| compound | symmetry | system | functional | defect formation energy [eV] |
|---|---|---|---|---|
| MgZrCd2Ag2S4 | P-1 | neutral Ag vacancy, Ag-rich | ML-r2SCAN meta-GGA | 0.11 |
| LaTiSbS₆ | P1̄, No. 2 | neutral vacancy on the S sublattice (VS), S-rich | ML-r2SCAN meta-GGA | 0.50 |